formula & symmetry & functional & remark & minimum phonon thermal conductivity [W/(m·K)] \\
\hline
CoTiTe3 & R-3 & ML-r2SCAN+rVV10 & probably metallic, and in good metals electrons carry most of the heat & 0.54 \\
Ca2RhAg & P4/mmm & ML-DFT (r2SCAN) & probably metallic, and in good metals electrons carry most of the heat & 0.59 \\
Zn8Te9S3 & Pnma & ML-r2SCAN+rVV10 & - & 0.46 \\
O14H26N4 & P-1 & ML-r2SCAN+rVV10 & - & 1.4 \\
YScSi2Ge2 & P-3m1 & ML-DFT (r2SCAN) & probably metallic, and in good metals electrons carry most of the heat & 0.81 \\
Y3Os4Sn4 & Immm & ML-DFT (r2SCAN) & probably metallic, and in good metals electrons carry most of the heat & 0.61 \\
K2Mo2F7 & Fd-3m & ML-r2SCAN+U & - & 0.77 \\
SrAg4Bi & F-43m & ML-DFT (r2SCAN) & probably metallic, and in good metals electrons carry most of the heat & 0.45 \\
Hf12Sc12Co3N19 & P1 & ML-DFT (r2SCAN) & probably metallic, and in good metals electrons carry most of the heat & 1.5 \\
ScHfAl4 & F-43m & ML-DFT (r2SCAN) & probably metallic, and in good metals electrons carry most of the heat & 1.3 \\
K2SrF4 & I4/mmm & ML-r2SCAN+U & - & 0.68 \\
Ca2Zr3Al5Pd5Rh5 & F-43m & ML-DFT (r2SCAN) & probably metallic, and in good metals electrons carry most of the heat & 0.9 \\
La3Rh2Bi4 & P-6 & ML-DFT (r2SCAN) & probably metallic, and in good metals electrons carry most of the heat & 0.39 \\
Ti2VMo3 & Cmmm & ML-DFT (r2SCAN) & probably metallic, and in good metals electrons carry most of the heat & 0.80 \\
Sr3Al2N4 & Pnna & ML-DFT (r2SCAN) & - & 1.1 \\
Ni3As & Cmcm & ML-DFT (r2SCAN) & probably metallic, and in good metals electrons carry most of the heat & 1.1 \\
Lu2Y4Ge3O2 & I4/mmm & ML-DFT (r2SCAN) & probably metallic, and in good metals electrons carry most of the heat & 0.77 \\
Nb2NiAl3 & R3 & ML-DFT (r2SCAN) & probably metallic, and in good metals electrons carry most of the heat & 1.4 \\
MgGeZnIn & Pmmm & ML-DFT (r2SCAN) & probably metallic, and in good metals electrons carry most of the heat & 0.54 \\
TaCo4Ir & F-43m & ML-DFT (r2SCAN) & probably metallic, and in good metals electrons carry most of the heat & 1.1 \\
BBiV2O8 & C2/m & ML-DFT (r2SCAN) & - & 1.1 \\
U3Co15Si2 & P3221 & ML-DFT (r2SCAN) & probably metallic, and in good metals electrons carry most of the heat & 1.0 \\
BaNi3Ge5 & Cmcm & ML-DFT (r2SCAN) & probably metallic, and in good metals electrons carry most of the heat & 0.82 \\
Zr3O2 & Amm2 & ML-DFT (r2SCAN) & probably metallic, and in good metals electrons carry most of the heat & 1.3 \\
BaCoTeAl2 & I-4m2 & ML-DFT (r2SCAN) & probably metallic, and in good metals electrons carry most of the heat & 0.60 \\
La2Mg4NiCu & Amm2 & ML-DFT (r2SCAN) & probably metallic, and in good metals electrons carry most of the heat & 0.63 \\
Ce6Ti9Al12Zn10Ir5 & P2/m & ML-DFT (r2SCAN) & probably metallic, and in good metals electrons carry most of the heat & 0.9 \\
Ge2Mg3Pd2Al & R-3m & ML-DFT (r2SCAN) & probably metallic, and in good metals electrons carry most of the heat & 0.8 \\
RhSc3O6 & R-3 & ML-DFT (r2SCAN) & - & 1.7 \\
Ni2PtC2 & C2/m & ML-DFT (r2SCAN) & probably metallic, and in good metals electrons carry most of the heat & 1.2 \\
ZrTaSi & Pnma & ML-DFT (r2SCAN) & probably metallic, and in good metals electrons carry most of the heat & 1.0 \\
C6H4VF3As2Se & P-1 & ML-r2SCAN+rVV10 & - & 0.64 \\